Estimates, from a fitted model

# ML-estimated energy gap [electron-volts]; ML-estimated volume per atom [Å³]; ML-estimated static dielectric constant
Tb4AlBiS9 2.0 22.2 22
CdCa2SeO6 3.9 12.73 12
MgO0.93S0.07 6.9 9.91 10
InLiGe3Se8 2.2 26.1 11
GeY0.25Sb0.75InTe4 0.57 31.3 64
NaMnSn0.06Bi0.94 [P4/nmm, #129] 0.30 26.5 18
LaAl3S6 3.2 21.3 14
SnAl4Se7 2.9 26.0 13
CdNa2GeS4 [Pmn21] 2.9 24.3 8
ordered Rb0.5Na0.5BiMo2O8 2.9 14.51 24
Ce3EuNb5O18 2.9 13.32 29
ScYbS3 1.9 21.0 20
Cd2N3Ta 1.9 14.10 21
FeTeF7 [P1, #1] 3.4 14.50 9
RbTe2O6 1.4 14.97 18
Pr2PH2Cl 1.6 18.61 17
Rb3Na2NCl2 1.8 29.3 9
Pb1.9Sr0.1MgTeO6 3.3 12.84 49
ordered Ba0.5Sr0.5CO3 6.3 13.92 8
Y0.05V0.95Cl3 2.1 23.1 5.3
Cs0.2Rb0.8SnI3 1.6 43.4 22
MgLaKSe3 3.0 29.6 11
V5S7.6Se0.4 0.25 16.53 20
InCuSe1.22S0.78 [I-42d, #122] 1.1 23.0 12
K2PdI2Br4 1.4 33.6 10
Tl5.97Cs0.03SeI4 1.9 37.3 22
ScClSe [Pmmn, #59] 2.5 25.2 13
Na2ZnSi0.04Ge1.96S6 3.0 23.0 8
LuKSe2 3.3 27.7 11
InOCl0.3I0.7 [P4/nmm, #129] 2.7 23.3 10
YbZnAsO 1.3 16.70 23
Cu0.4074Ag0.0126Bi2S3 0.72 24.6 56